We used a machine-learned model to estimate what the named method would give for every value below; these are not calculations or measurements. Some random noise has been added.

In ML-estimated r2SCAN+rVV10, the work of separation associated with the Bi(0001)/wurtzite-type AlN(10-10) boundary decorated with N at a dose of 2.8e14 cm^-2 (remark: this method failed its lab check) is about 0.8 J/m2.
The ML-estimated r2SCAN result for the relaxed work of separation (impurity left on the energetically preferred surface) of Au(111) on orthorhombic perovskite-type LaScO3(001) with B impurities at 4.3e14 cm⁻² between them (remark: not checked against measurements) is 1.23 J/m2.
The ML-estimated r2SCAN+rVV10 work of adhesion (energy per area to part the interface into relaxed surfaces, leaving the impurity where the energy is lower) for In(101)/VSi-ended V3Si(001) (A15 structure) with B at a coverage of 0.58 ML between film and substrate (remark: this method has passed no lab check, and failed one on pairs that react) is about 1.7 J/m².
If ML-estimated r2SCAN+rVV10 is used for Sn(100) bonded to B-ended ZrB2(0001) (aluminium diboride structure) with 1.2e15 H atoms per square centimetre in between (remark: this method has passed no lab check, and failed one on pairs that react), the resulting separation energy per unit area (after relaxation, impurity kept on the side that minimizes the energy) is about 0.7 J/m2.
When Sr-ended SrMoO3(001) (cubic perovskite structure) covered first with 2/3 ML of O and then with Cu(001) (remark: this method has passed no lab check, and failed one on pairs that react) is treated with ML-estimated r2SCAN+rVV10, the interfacial work of separation is 2.49 J/m2.
ML-estimated r2SCAN+rVV10 | the CuAu(101)/B-ended aluminium diboride-type NbB2(0001) interface after the addition of 3.0e14 atoms/cm² of Cl (remark: this method has passed no lab check, and failed one on pairs that react) | interfacial work of separation | 0.9 J/m²
